# Properties predicted by machine learning for possibly hypothetical materials (not first-principles results)

ML-PBEsol + SOC run on Mo₃OsIr₃ (space group P6₃/m) finished: electrical resistivity at 300 K = 32.6 uOhm cm
ML-DFT (r2SCAN) run on CoNi₆Ga (space group P4/mmm) finished: electrical resistivity at 300 K = 6.1 uOhm cm
ML-DFT (PBEsol) run on Nb12Ga5Cu2Ni3 (space group Immm) finished: electrical resistivity at 300 K = 102 uOhm cm
ML-DFT (PBEsol) run on Zr₃As (space group P4₂/n) finished: electrical resistivity at 300 K = 204 uOhm cm
ML-DFT (r2SCAN) run on Y₃TaAl₄Ni₂Au (space group I4̄m2) finished: electrical resistivity at 300 K = 64 uOhm cm
ML-DFT (r2SCAN) run on Co2Ge (space group I4/mmm) finished: electrical resistivity at 300 K = 12.3 uOhm cm
ML-DFT (r2SCAN) run on DyMg12 (space group I4/mmm) finished: electrical resistivity at 300 K = 11.3 uOhm cm
ML-DFT (r2SCAN) run on Mn₂V₄Fe₆Co₁₂B₃P₉ (space group Cm) finished: electrical resistivity at 300 K = 116 uOhm cm
ML-DFT (r2SCAN) run on lanthanum monosilicide (space group I4₁/amd) finished: electrical resistivity at 300 K = 79 uOhm cm
ML-DFT (r2SCAN) run on U2Mn3Si5 (space group P4/mnc) finished: electrical resistivity at 300 K = 137 uOhm cm
ML-DFT (r2SCAN) run on Mg₂Ag₅Al₃ (space group C2/m) finished: electrical resistivity at 300 K = 9.6 uOhm cm
ML-DFT (PBEsol) run on MnMoSb (space group F-43m) finished: electrical resistivity at 300 K = 51 uOhm cm
ML-DFT (r2SCAN) run on BaCdIn (space group R3̄m) finished: electrical resistivity at 300 K = 69 uOhm cm
ML-DFT (r2SCAN) run on La₄CuGe₃ (space group Pmm2) finished: electrical resistivity at 300 K = 128 uOhm cm
ML-DFT (r2SCAN) run on KRh₄In₅ (space group P4/nmm) finished: electrical resistivity at 300 K = 25.2 uOhm cm
ML-DFT (PBEsol) run on GdCuSb₂ (space group P4/nmm) finished: electrical resistivity at 300 K = 23.5 uOhm cm
ML-DFT (r2SCAN) run on HfAlB (space group Cmcm) finished: electrical resistivity at 300 K = 13.9 uOhm cm
ML-PBEsol + SOC run on HfTiCu2 (space group I41/amd) finished: electrical resistivity at 300 K = 54 uOhm cm
ML-DFT (PBEsol) run on Nb3CuN (space group Cmcm) finished: electrical resistivity at 300 K = 64 uOhm cm
ML-DFT (r2SCAN) run on SrMo6Pt3Au25 (space group P-4m2) finished: electrical resistivity at 300 K = 42.4 uOhm cm
ML-DFT (r2SCAN) run on Mn₃Cr₆SiB (space group Pmm2) finished: electrical resistivity at 300 K = 89 uOhm cm
ML-DFT (r2SCAN) run on Ti₂MnAl₅ (space group P4/mmm) finished: electrical resistivity at 300 K = 17.3 uOhm cm
ML-DFT (r2SCAN) run on Sr₂Y₂ZnPd₁₃ (space group P4̄) finished: electrical resistivity at 300 K = 25.1 uOhm cm
ML-DFT (r2SCAN) run on Sc₃Pd₃Ga (space group Cmcm) finished: electrical resistivity at 300 K = 56 uOhm cm
ML-DFT (r2SCAN) run on Y₂Ir (space group I4/mcm) finished: electrical resistivity at 300 K = 91 uOhm cm
ML-DFT (PBEsol) run on YMnSi₂ (space group Cmcm) finished: electrical resistivity at 300 K = 83 uOhm cm
ML-DFT (r2SCAN) run on Y4Co3Pd16 (space group P4/mmm) finished: electrical resistivity at 300 K = 17.7 uOhm cm
ML-DFT (r2SCAN) run on Ac₁₂In₄AsP₃ (space group R3m) finished: electrical resistivity at 300 K = 157 uOhm cm
ML-DFT (PBEsol) run on Hf₂NiAl (space group Fm3̄m) finished: electrical resistivity at 300 K = 86 uOhm cm
ML-DFT (r2SCAN) run on Ta16Si6C3 (space group P63/mmc) finished: electrical resistivity at 300 K = 84 uOhm cm
ML-PBEsol + SOC run on Rh₅HgAs (space group C2/c) finished: electrical resistivity at 300 K = 49 uOhm cm
ML-DFT (PBEsol) run on La2Ir5Ga2 (space group I4mm) finished: electrical resistivity at 300 K = 86 uOhm cm